ML estimates for real and hypothetical materials.

[an ML model of the study of adsorption in HSE06 (starting from r²SCAN's structures)] Sr₂Ni₃Ge₅(120) surface (Ibam): HSE06 adsorption energy of H = -0.3 eV
[ML-RPBE] VCdO₄(001) surface (Pbcn): ΔE_H (RPBE) = -1.2 eV
[ML-RPBE] SrTi8NbGa26CuO5 (I4mm), (001) surface: ΔE_H (RPBE) = -0.1 eV
[ML-RPBE] Y₃Ga(100) surface (Pm-3m): ΔE_H (RPBE) = -0.9 eV
[ML-RPBE] ScRu3P2 (C2/m), (11-3) surface: ΔE_N (RPBE) = -0.5 eV
[an ML model of the study of adsorption in HSE06+D4 (starting from r²SCAN's structures)] ScHg2Au3 (Cmcm), (010) surface: H adsorption energy (HSE06+D4) = 0.2 eV
[an ML model of the study of adsorption in HSE06 (starting from r²SCAN+rVV10's structures)] V₃Al(001) surface (P4/mmm): HSE06 adsorption energy of O = -2.5 eV
[ML-RPBE] Sc8Fe2Ga (C2/m), (53-1) surface: ΔE_O (RPBE) = -3.3 eV
[ML-r2SCAN] ScMnNi₂Sb₂(20-23) surface (P6₃mc): E_ads(S) from r2SCAN = -2.4 eV
[ML-r2SCAN] MoNiGe (Fdd2), (010) surface: E_ads(F) from r2SCAN = -1.2 eV
[ML-BEEF-vdW, on RPBE's structures] Ni₃Ir₂Ag₄GeSb(10-11) surface (P3m1): energy of adsorption Ead of sulfur at the BEEF-vdW level = -1.4 eV
[an ML model of the study of adsorption in HSE06 (starting from r²SCAN's structures)] CdCr₂Se₃S(130) surface (Imm2): energy of adsorption of CO from the Heyd–Scuseria–Ernzerhof (HSE06) functional = -0.7 eV
[ML-RPBE] ordered Zn₀.₆Cd₀.₄(121) surface (P4/m): ΔE_O (RPBE) = 0.5 eV
[ML-r2SCAN] Cr3C2 (P-3m1), (01-11) surface: E_ads(H) from r2SCAN = -0.6 eV
[ML-RPBE] Na₃MgO(100) surface (Pm-3m): ΔE_H (RPBE) = -0.3 eV
[an ML model of the study of adsorption in HSE06 (starting from r²SCAN's structures)] Gd3Y3Ge10 (R-3m), (11-23) surface: HSE06 adsorption energy of S = -1.9 eV